Output of a DFT surrogate for possibly hypothetical materials (not first-principles results):

Q: What does ML-r²SCAN give for Ca2MgGeSb2Pd4 in P-4m2?
A: The ħω_p is 4.7 eV.

Task: estimate the ML-r²SCANh result for sillenite bismuth silicon oxide (remark: without LO-TO splitting).
Answer: highest phonon wavenumber at q = 0 (without LO–TO splitting) 822 cm⁻¹

Q: What does ML-r²SCAN give for Gd4PdCd in F-43m?
A: The predicted energy band gap is 0.0 eV.

Task: estimate the ML-r²SCAN with HSE06 band edges result for an Al dopant on a Si site (AlSi) in triclinic Ca2O10Si2SnTi in P-1 (remark: further charges may be stable).
Answer: acceptor ionization energy (0/-1) 1.2 eV

Q: What does ML-r²SCAN+rVV10 with HSE06 band edges give for Os(0001) on CdF2(111) (fluorite structure)?
A: The barrier height ΦBn is 0.7 eV.

Q: What does ML-r²SCAN give for rhombohedral Mg2O3Sr in R-3m (remark: without LO-TO splitting)?
A: The highest phonon wavenumber at q = 0 (without LO–TO splitting) is 594 cm⁻¹.

Q: What does ML-r²SCAN+rVV10 give for a neutral Sb vacancy in Na3SbS3 in P213 (Sb-rich)?
A: The defect formation enthalpy ΔHf is 2.7 eV.

Q: What does ML-r²SCAN give for monoclinic AgFeGa2Pt2Ti2 in Pm?
A: The ħω_p is 2.3 eV.